crystal	symmetry	theory	index of refraction at 589 nm
Be3 Cd1 Cl24 Sr4 Tl8	C2/c	ML-r2SCAN+rVV10 shifted to the HSE06 gap	1.92
trizinc diphosphide	P$\bar{3}$m1	ML-r2SCAN shifted to the HSE06 gap	4.14
Cl4 Se8 U1 Zr3	C2/m	ML-r2SCAN+rVV10 shifted to the HSE06 gap	2.72
Li2 Mn2 Ni1 O6	Cmce	ML-r2SCAN+U shifted to the HSE06 gap	2.34
Ag16 O31 Sr2 U7	P3	ML-r2SCAN shifted to the HSE06 gap	2.36
F1 O12 Sr5 Tc3	P6$_3$	ML-r2SCAN+U shifted to the HSE06 gap	2.09
B16 Cd1 Mg3	Pm	ML-r2SCAN+rVV10 shifted to the HSE06 gap	3.34
Bi1 Ca4 O13 V3	P2$_1$/m	ML-r2SCAN shifted to the HSE06 gap + spin-orbit coupling	2.09
AgMgCo2F8	C2	ML-r2SCAN+U shifted to the HSE06 gap	1.330
K3 Sb1 Se3	P2$_1$3	ML-r2SCAN+rVV10 shifted to the HSE06 gap	2.33
Cs1 Rb1 Sb1 Tl1	Imm2	ML-r2SCAN shifted to the HSE06 gap + spin-orbit coupling	2.59
CaNi2F6	P-31m	ML-r2SCAN+U shifted to the HSE06 gap	1.50